Rough figures, taken from calculations and perturbed at random

Within approximate HSE06, the nearest-neighbour pair of one In atom in place of a host Hf atom and the Si_Hf substitutional defect in monoclinic HfO2 (P21/c) (remark: some electrons of In_Hf–Si_Hf(-2) may be the host's own; some electrons of In_Hf–Si_Hf(-3) may be the host's own) is found to have a ε(-2/-3) referenced to the valence band edge of 5.52 eV. C on the O site paired with Ga at an Al site in α-Al2O3 was studied in approximate HSE06, where its thermodynamic charge transition level (+2/0) from the valence band equals 2.85 eV. Within approximate HSE06, the C_N-Mg_Ga complex in alpha-GaN is found to have a thermodynamic charge transition level (+4/+2) from the valence band of 0.32 eV. Within approximate HSE06, a complex of F substituting for O and a missing O atom in monoclinic ZrO2 is found to have a ε(+1/0) − E_V of 4.6 eV.